Surrogate-model predictions

monoclinic HfO2, (Ti_Hf–Re_Hf) defect complex | estimated HSE (remark: shallow levels aren't counted) | transition level above valence band (+3/+2): 1.99 eV
4H-SiC, (Cu_i–V_Si) defect complex | estimated HSE | binding energy (positive if they attract) (between neutral defects): 4.42 eV